Estimates, from a fitted model

Columns: ML-estimated bulk modulus B [GPa]; ML-estimated volume per atom [Å³ per atom]; ML-estimated formation enthalpy [eV atom⁻¹]
Al0.97Si0.03 79, 16.6, -0.07
Ti3AlBN 180, 12.3, -1.11
Co6Cu3O14Te 180, 9.8, -1.19
V4H4BrNO6 78, 10.7, -1.78
Co2In5S4 62, 20, -0.49
Ba3Co2O6 100, 15.6, -2.26
HfSe 140, 19.1, -1.28
AlPTa 160, 15.6, -0.71
Ba3WNb0.2Sb0.8O8.5 90, 14.8, -2.77
Pc Rb3ErSe3O12 31, 17.4, -1.73
GaNa3O3 60, 13.7, -1.96
C3Cd 71, 14.0, 0.55
Mn2SnSi 100, 15.2, -0.19
NiReRuSn 220, 14.5, -0.05
La2S4Zn 64, 23, -2.04
Cu0.6In0.194Ti0.006Sn0.2 90, 16.0, -0.04
Ge2Te2O3 29, 21, -1.11
Rb2SeBr6 16, 32, -1.03
K8CePb6O18 61, 16.9, -1.58
C2/m B2BaO6Sr2 72, 14.1, -3.14
Ir0.31Mn0.69 160, 13.5, -0.26
MnNi2PdF12 38, 11.9, -2.01
Ba2Nd2O5 100, 18.3, -3.35
Cr0.38V0.62O2 61, 12.7, -2.37
Co3Te 90, 14.2, -0.02
Nd0.25La0.75NbO4 120, 13.7, -3.40
P21/c B2CoF8 27, 11.5, -2.80
As3Cs2 14, 39, -0.52
LiO6Ta2 150, 11.4, -2.97
BaC2Cs2O6 31, 18.4, -2.20
I4/mmm CeCu2Sn2 79, 21, -0.46
Cr3O6S 120, 11.3, -2.02